Predictions of a model fitted to DFT for possibly hypothetical materials

According to ML-r2SCAN meta-GGA, BaTaMg2 in #160 has a reflectivity at 633 nm of 56.9 %.

According to ML-r2SCAN meta-GGA, Hf5Al3C4 in #127 has a reflectivity at 633 nm of 47.6 %.

According to ML-r2SCAN meta-GGA, CrMnCoSb in #216 has a reflectivity at 633 nm of 45.9 %.

According to ML-r²SCAN+rVV10, Y6Cu5Sn3Pd2Pt3 in I4/mmm has a reflectivity at 633 nm of 49.2 %.

At the ML-r2SCAN meta-GGA level, La5Al3Zn7Ga in #123 shows a reflectivity at 633 nm of 62.1 %.

At the ML-r2SCAN meta-GGA level, CaMgIr4 in #216 shows a reflectivity at 633 nm of 70.5 %.

At the ML-r2SCAN meta-GGA level, Au5Zr4 in I4/mmm shows a reflectivity at 633 nm of 53.1 %.

At the ML-r2SCAN meta-GGA level, Nb3BiTe3 in #176 shows a reflectivity at 633 nm of 42.1 %.